Rough figures, taken from calculations and perturbed at random

crystal; system; functional; remark; result
α-Al2O3; Ti at a site normally held by Al in the first coordination shell of Mg occupying one Al site; approximate HSE06; -; energy gain upon Mg_Al(-1) + Ti_Al(-1) → Mg_Al–Ti_Al(-2) -0.26 eV
baddeleyite-type HfO2; Mg on Hf's site next to W on Hf's site; approximate HSE06; the host may rearrange around Mg_Hf–W_Hf(+2); binding energy associated with Mg_Hf(0) + W_Hf(+2) → Mg_Hf–W_Hf(+2) -0.13 eV
c-Si; Sn substituting for Si adjacent to an interstitial C atom; approximate HSE06; -; energy released by the reaction Sn_Si(0) + C_i(0) → Sn_Si–C_i(0) 0.36 eV
β-Ga2O3; Li on the Ga site paired with a H atom at an interstitial site; approximate HSE06; -; binding energy of the complex formed via Li_Ga(-2) + H_i(+1) → Li_Ga–H_i(-1) 1.34 eV
monoclinic ZrO2; Sc on Zr's site next to interstitial H; approximate HSE06; -; binding energy evaluated at the conduction band's bottom -0.11 eV
wurtzite ZnO; Cu_Zn-Li_i pair; approximate HSE06; -; association energy for Cu_Zn(0) + Li_i(+1) → Cu_Zn–Li_i(+1) 0.19 eV
2H-AlN; nearest-neighbour pair of C occupying one N site and one Zr atom in place of a host Al atom; approximate HSE06; -; stabilization energy of the pair in C_N(-1) + Zr_Al(0) → C_N–Zr_Al(-1) 0.37 eV